Rough figures, taken from calculations and perturbed at random

approximate r2SCAN gives the interstitial Ta atom with charge +2 in Hf0.5Zr0.5O2 in hafnia's polar orthorhombic form, with Hf and Zr in alternate (001) planes (unpaired electrons: 1) a long-range migration barrier (along [0 0 1]) of 2.26 eV.
approximate HSE06 predicts that the La_Hf-Si_Hf pair in monoclinic HfO2 (remark: the host may rearrange around La_Hf–Si_Hf(+2)) has a +2/0 thermodynamic level (from VBM) of 0.35 eV.